These calculated values have been blurred a little, so none is exact

1. YF<sub>3</sub> [Pnma], As<sub>i</sub> diffusion, orthorhombic, q=-1: approximate r2SCAN migration barrier (in all three dimensions) 1 eV
2. MgO [Fm-3m], Hf migration by the interstitial mechanism, rock-salt, charge +2, unpaired electrons: 2: approximate HSE06 (remark: If the spin changes on the way, to 0 unpaired electrons, the barrier in r2SCAN could be as low as 0.82 eV; If the spin changes on the way, to 0 unpaired electrons, the barrier in HSE06 could be as low as 0.78 eV) migration barrier (in all three dimensions) 1.65 eV
3. SnO<sub>2</sub> [P4<sub>2</sub>/mnm], Si<sub>i</sub> diffusion, rutile, q=+4: approximate r2SCAN (remark: In r2SCAN a form with the displaced host atom further from the guest, or the host further rearranged, lies up to 0.2 eV below the lowest compact form) migration barrier (along [0 0 1]) 0.24 eV
4. GaAs [F-43m], Au migration by the interstitial mechanism, zinc-blende, charge +1: approximate HSE06 migration barrier (in all three dimensions) 0.06 eV
5. SiC [P6<sub>3</sub>mc], As<sub>i</sub> diffusion, 4H, q=+1, unpaired electrons: 2: approximate HSE06 (remark: If the spin changes on the way, to 0 unpaired electrons, the barrier in HSE06 could be as low as 3.06 eV) migration barrier (within the (0 0 1) plane) 3.29 eV
6. SiGe [F-43m], Ar<sub>i</sub> diffusion, ordered zinc-blende, q=0: approximate HSE06 migration barrier (in all three dimensions) 1.48 eV
7. BeO [P6<sub>3</sub>mc], vacancy-mediated N diffusion on the O sublattice, wurtzite, q=-1: approximate HSE06 (remark: At the highest saddle the closed shell isn't the lowest electronic state) migration barrier (within the (0 0 1) plane) 5.04 eV
8. AlAs [F-43m], O<sub>i</sub> diffusion, zinc-blende, q=-2: approximate HSE06 migration barrier (in all three dimensions) 2.47 eV
9. WS<sub>2</sub> [P6<sub>3</sub>/mmc], As<sub>i</sub> diffusion, bulk 2H, q=+1, unpaired electrons: 2: approximate r2SCAN (remark: r2SCAN's barrier changed by -0.22 eV from the smaller supercell to the larger, so it may not be converged in the cell's size) migration barrier (within the (0 0 1) plane) 0.48 eV
10. Ga<sub>2</sub>O<sub>3</sub> [C2/m], Zn<sub>i</sub> diffusion, β-phase, q=+2: approximate r2SCAN migration barrier (along [0 1 0]) 0.45 eV
11. TiO<sub>2</sub> [I4<sub>1</sub>/amd], P<sub>i</sub> diffusion, anatase, q=+5: approximate HSE06 migration barrier (in all three dimensions) 2.42 eV
12. C [Fd-3m], Zr<sub>i</sub> diffusion, diamond-cubic, q=0: approximate HSE06 (remark: r2SCAN's barrier changed by +0.37 eV from the smaller supercell to the larger, so it may not be converged in the cell's size) migration barrier (in all three dimensions) 3.34 eV
13. ZnTe [F-43m], interstitial vanadium diffusion, zinc-blende, q=+2, unpaired electrons: 3: approximate r2SCAN (remark: The search reached its limit of time before it had tried every likely hop, so a lower path is likelier than usual) migration barrier (in all three dimensions) 0.98 eV
14. Al<sub>2</sub>O<sub>3</sub> [C2/m], interstitial vanadium diffusion, θ-phase, q=+2, unpaired electrons: 3: approximate r2SCAN (remark: r2SCAN's barrier changed by +0.36 eV from the smaller supercell to the larger, so it may not be converged in the cell's size; By the program's test, r2SCAN's top is a crossing of two electronic states, and not a smooth saddle) migration barrier (along [0 1 0]) 0.34 eV